Formula, Symmetry, Functional, Remark, top zone-centre optical mode [cm^-1]
DyTlGe3Se5, "I222, orthorhombic", ML-r2SCAN meta-GGA, without LO-TO splitting, 239
Rb2WF6, "P-3m1, trigonal", ML-r2SCAN+U, without LO-TO splitting, 592
AgGe2, "Fm-3m, cubic", ML-r2SCAN meta-GGA, without LO-TO splitting, 159
Sn2PoS6, P-31m, ML-r2SCAN+rVV10, without LO-TO splitting, 322
ZnMnF4, Cc, ML-PBEsol+U, without LO-TO splitting, 476
In4P6S9O9, "Cmc2_1, orthorhombic", ML-r2SCAN+rVV10, without LO-TO splitting, 1097
Ca5ZnSe6, C2/m, ML-r2SCAN+rVV10, without LO-TO splitting, 244
Ag2As, Fm-3m, ML-r2SCAN meta-GGA, without LO-TO splitting, 152
Ca3B7O13F, "R3c, rhombohedral", ML-r2SCAN meta-GGA, without LO-TO splitting, 1411
KRb2Sn3F9, "C2/c, monoclinic", ML-r2SCAN+U, without LO-TO splitting, 501
Zn2CdSiHgTe5S, "P-1, triclinic", ML-r2SCAN+rVV10, without LO-TO splitting, 467
Na4NpU2TaN8, "P3_221, trigonal", ML-r2SCAN meta-GGA, without LO-TO splitting, 712
HfGeC6, "P6_3mc, hexagonal", ML-r2SCAN meta-GGA, without LO-TO splitting, 2089
ThZn2Ge2, "I4/mmm, tetragonal", ML-r2SCAN meta-GGA, without LO-TO splitting, 229
V12RhSi3, "Pmmm, orthorhombic", ML-r2SCAN meta-GGA, without LO-TO splitting, 403
cesium dihydrogen phosphate, "Cm, monoclinic", ML-r2SCAN meta-GGA, without LO-TO splitting, 2955